Estimates, from a fitted model

Columns: ML-estimated elastic stiffness constant C11 [GPa]; ML-estimated atomic volume [Å³/atom]; ML-estimated shear modulus [GPa]; ML-estimated bulk modulus [gigapascals]; ML-estimated formation enthalpy per atom [eV/atom]
Si2Bi2O7 | 149 13.88 44.0 72 -2.3
Mo0.73Hf0.27 (Im-3m) | 350 16.96 84 214 -0.13
Te0.995W0.005O2 | 59 14.76 20.4 48.2 -1.1
CsCl-type YPd | 131 21.4 31.8 93 -0.9
Ag0.9Au0.1 | 138 17.00 33.2 110 -0.02
PtI2 | 50 32.3 10.3 21.7 -0.16
AsFeS4 | 81 20.1 24.5 34.7 -0.30
CsBaF3 | 66 23.5 16.1 36.6 -3.6
Sn0.4Pb0.6 | 55 30.2 13.4 43.2 -0.02
Be2Ge0.93Si0.07O4 | 296 9.42 88 181 -2.7
CeO12 | 34.4 15.52 9.4 15.7 -0.57
Hf0.9Y0.1O1.909 | 384 11.62 94 192 -3.9
Ni0.95W0.05 | 276 11.09 84 207 -0.01
Cs2AgBiF6 | 73 20.3 15.3 43.8 -2.4
Co0.93Ga0.07 (Fm-3m) | 239 11.43 80 176 -0.05
Nb0.78Mo0.22 | 282 17.34 46.0 189 -0.07